Estimated by a model fitted to DFT

surrogate r²SCAN+rVV10 predicts that Ag2F (01-11)/monoclinic MoTe2 (001) has a work of separation (WoS) of 0.8 J m-2.
surrogate r²SCAN+rVV10 gives TiSi2 (010) (Fddd)/Pt (111) a work of separation (WoS) of 5 J m-2.
surrogate r²SCAN+rVV10 gives ZrW2 (100)/NdS (100) a work of separation (WoS) of 2.2 J m-2.
surrogate r²SCAN+rVV10 predicts that AuSn4 (010)/hexagonal NbN (10-12) has a work of separation (WoS) of 2.8 J m-2.
surrogate r²SCAN+rVV10 predicts that Pt (100)/Cd (10-11) has a work of separation (WoS) of 3.8 J m-2.
surrogate r²SCAN+rVV10 predicts that ScGe (010)/Ba3As2O8 (01-12) (remark: this method failed a lab check: work of separation) has a work of separation (WoS) of 1 J m-2.
surrogate r²SCAN+rVV10 gives Fm-3m AcH2(111) on Pm-3m Ni3Si(110) a work of separation (WoS) of 3 J m-2.
surrogate r²SCAN+rVV10 predicts that P21/c Co2Al9(101) on P63/mmc Pr(0001) has a work of separation (WoS) of 2.8 J m-2.